Estimates, from a fitted model

Columns: ML-estimated unit-cell parameter a [Å]; ML-estimated bulk modulus B [GPa]
Ir0.95Re0.05 (space group Fm-3m, No. 225): 5.15, 356
AgAlGeSe4 (space group I-42d, No. 122): 5.82, 38.6
Ga4Ge2NiPr2 (space group I4/mmm, No. 139): 4.25, 85
Co20.6Sn2.4B6 (space group Fm-3m, No. 225): 9.9, 220
NdTa2Pb3O9 (space group P63/mmc, No. 194): 5.00, 94
Zr5In3 (space group P63/mcm): 8.5, 96
Eu4NiRu (space group F-43m, No. 216): 10.5, 33.0
In2CuS4 (space group Fd-3m): 10.2, 75
K3H3Au (space group P42/mnm, No. 136): 6.8, 15.5
CeHg3 (space group P63/mmc): 6.11, 60
LiSr3TiO6 (space group R-3c, No. 167): 8.8, 100
Cs2AgGdBr6 (space group Fm-3m, No. 225): 11.0, 21.8
SrV6H16N4O18 (space group P31c): 7.6, 29.2
Mo1.9Pt2.1 (space group Pm-3n, No. 223): 4.13, 292
Cs2KFeCl6 (space group Fm-3m, No. 225): 10.6, 19.1
B3Ir2 (space group P-4c2, No. 116): 3.28, 306
Sr3Bi0.34Pb0.66O (space group Pm-3m, No. 221): 5.20, 51
Sn0.0304In0.9836Pd0.812Au0.172 (space group Pm-3m): 4.29, 112
ErHf2Ga4 (space group I4/mmm): 7.4, 106
TlFeF6 (space group P-4c2): 5.43, 24.6
AuHg2 (space group Pa-3, No. 205): 6.8, 64
Nb6K2VCl18 (space group R-3, No. 148): 8.9, 27.0
CeNi4As12 (space group Im-3, No. 204): 8.5, 111
TbP12W4 (space group Im-3): 7.8, 167
Hf0.02Sn0.98SiO4 (space group I41/amd, No. 141): 6.5, 192
LiK2FeF6 (space group Fm-3m, No. 225): 7.0, 49.2
ScCrIn (space group P63/mmc, No. 194): 4.90, 83
NdFeSb5 (space group P4/mmm): 5.67, 66
Y0.28Yb0.72PO4 (space group I41/amd, No. 141): 7.3, 142
Ce4Cd2As5 (space group P-3m1, No. 164): 5.36, 66
SbZn3 (space group P42/n, No. 86): 8.7, 53
Ta0.95Pd0.05 (space group Im-3m, No. 229): 4.05, 203